Neural-network predictions for materials that may not exist

With ML-r²SCAN, we obtain for a-CaO–SiO2–TiO2 (74 mol% CaO, 22 mol% SiO2, 4 mol% TiO2) (remark: a learned potential made the glass) an ε(0) of 11.9.
Calculations on a-HfO2–Ga2O3–Lu2O3 (67.5 mol% HfO2, 18.5 mol% Ga2O3, 13.9 mol% Lu2O3) with ML-r²SCAN (remark: a learned potential made the glass) yield an ε(0) of 16.0.
Calculations on a-Hf0.6Ta0.4O0.88N0.88 with ML-r²SCAN (remark: a learned potential made the glass) yield an ε(0) of 25.5.
With ML-r²SCAN, we obtain for a-Ge11Sb50Te22Se17 (at.%) (remark: a learned potential made the glass) an ε(0) of 39.1.
Calculations on a-ZnO–WO3–GeO2 (68 mol% ZnO, 18 mol% WO3, 14 mol% GeO2) with ML-r²SCAN (remark: a learned potential made the glass) yield an ε(0) of 12.4.
Calculations on a-Sc0.87Ba0.13O0.87N0.37 with ML-r²SCAN (remark: a learned potential made the glass) yield an ε(0) of 21.3.
With ML-r²SCAN, we obtain for a-SnO2–In2O3–ZnO–TiO2 (78.5 mol% SnO2, 10.5 mol% In2O3, 6.6 mol% ZnO, 4.4 mol% TiO2) (remark: a learned potential made the glass) an ε(0) of 15.2.
Calculations on a-B0.38Si0.36Hf0.26O0.92N0.59 with ML-r²SCAN (remark: a learned potential made the glass) yield an ε(0) of 8.6.
Calculations on amorphous Ta36Ti34Ge20Nb10 oxide with ML-r²SCAN (remark: a learned potential made the glass) yield an ε(0) of 17.9.
With ML-r²SCAN, we obtain for a-TeO2–Nb2O5–TiO2 (77.9 mol% TeO2, 16.3 mol% Nb2O5, 5.8 mol% TiO2) (remark: a learned potential made the glass) an ε(0) of 25.8.
Calculations on a-HfO2-SiO2-TiO2 (molar ratio 70:26:4) with ML-r²SCAN (remark: a learned potential made the glass) yield an ε(0) of 13.8.
Calculations on amorphous Si74P21Ti5 oxide with ML-r²SCAN (remark: a learned potential made the glass) yield an ε(0) of 4.27.